Machine-learning estimates, not calculations

surrogate HSE gives a complex of a Se substitutional on C and a N substitutional on C in 4H-SiC in P6$_{3}$mc (remark: shallow levels aren't counted) a (+/0) thermodynamic transition level above the valence band edge of 3.02 eV.
ML-HSE predicts that a complex of a W substitutional on Hf and a B substitutional on Hf in HfO$_{2}$ in Pca2$_{1}$ (remark: shallow levels aren't counted) has a (2+/+) thermodynamic transition level above the valence band edge of 0.8 eV.